All values below are estimates from a machine-learned model of what the named method would give, not calculations or measurements. Some random noise has been added.

In the estimated HSE06 description of Na on Cu's site next to interstitial Al in Cu2O (Pn-3m), the binding energy (positive if they attract) (between neutral defects) is 1.15 eV.
Density functional theory with estimated HSE06 puts the binding energy (positive if they attract) (between neutral defects) for S substituting for P next to Ge substituting for Ga in GaP at 0.14 eV.
If you need the association energy (neutral defects, energy cost of separating the pair) for bismuth replacing arsenic next to a vanadium interstitial in CuAu-I ordered InGaAs2 (P-4m2, tetragonal, an ordered alloy), estimated HSE06 gives 0.5 eV.
For C incorporated on the O sublattice complexed with Te incorporated on the O sublattice (C_O–Te_O) in cubic Y2O3, the E_bind for neutral pair from neutral constituents (isolated defects minus complex) expected from estimated HSE06 is 1.3 eV.
In estimated HSE06, the binding energy of the complex (energy released on pairing) for neutral pair from neutral constituents associated with a pair made of a substitutional tellurium impurity at the oxygen site and molybdenum at an interstitial site in θ-Al<sub>2</sub>O<sub>3</sub> is -0.6 eV.
When a Sb substitutional on N complexed with an O interstitial defect in zinc-blende boron nitride is treated with estimated HSE06, the complex binding energy for neutral pair from neutral constituents (energy released on pairing) is 1.8 eV.
For the pair binding energy (neutral defects, positive means attraction) of Co substituting for Al adjacent to Ru substituting for Al (CoAl–RuAl) in wurtzite AlN, estimated HSE06 yields 1.3 eV.
Property: binding energy (positive if they attract) (between neutral defects); system: the Cl_O-O_i associate in zircon-type HfSiO4; estimated HSE06 value: about 2.97 eV.
With the estimated HSE06 functional, the binding energy E_b (positive means attraction) for neutral pair from neutral constituents for a vanadium interstitial defect paired with a Mo-for-Si substitution in sinoite (disilicon dinitride oxide) works out to 5.26 eV.
[estimated HSE06] The complex binding energy (neutral defects, > 0 is attractive) for a tantalum interstitial defect next to a titanium interstitial defect in cassiterite (tin(IV) oxide) is -0.4 eV.
The binding energy (neutral defects, energy released on pairing) for the complex formed by lanthanum on the nitrogen site and molybdenum on the silicon site (La<sub>N</sub>–Mo<sub>Si</sub>) in sinoite (disilicon dinitride oxide), according to estimated HSE06, is 3.03 eV.
